Machine-learning estimates, not calculations

crystal; space group; case; functional; result
4H-SiC; -; Lu_Si-H_i pair; surrogate HSE06; complex binding energy with E_F at mid-gap 1.85 eV
monoclinic HfO2; P21/c; B_Hf-Mn_i complex; ML-predicted HSE06; binding energy at E_F = mid-gap 2.33 eV